Properties predicted by machine learning for materials that may not exist (not calculations)

* rhombohedral Ga3Ge3In3S4Te8 (space group No. 166): ML-HSE06 estimated least direct gap 1.07 eV
* triclinic Br3InTl (space group No. 2): ML-r2SCAN+rVV10 estimated least direct gap 2.68 eV
* trigonal Al2C2Ca (space group No. 164): ML-r2SCAN estimated least direct gap 2.28 eV
* triclinic Ca2GaS4 (space group No. 2): ML-r2SCAN estimated least direct gap 2.21 eV
* rhombohedral Al2BeC4Si2 (space group No. 166): ML-r2SCAN+rVV10 estimated least direct gap 2.28 eV
* triclinic C8H6Cl2LiI2O5 (space group No. 2): ML-HSE06 estimated least direct gap 2.23 eV
* monoclinic GeRb2SeTe2 (space group No. 12): ML-HSE06 estimated least direct gap 1.92 eV
* CH8VN3O4 (space group P21/c): ML-r2SCAN+rVV10 estimated least direct gap 3.60 eV
* rhombohedral B3LaO6 (space group No. 167): ML-r2SCAN+rVV10 estimated least direct gap 5.59 eV
* triclinic S6Tl2V (space group No. 1): ML-HSE06 estimated least direct gap 1.66 eV
* tetragonal AcInSeTe (space group No. 119): ML-HSE06 estimated least direct gap 1.32 eV
* K2SrNpS4 (space group P2/m): ML-r2SCAN+rVV10 estimated least direct gap 1.28 eV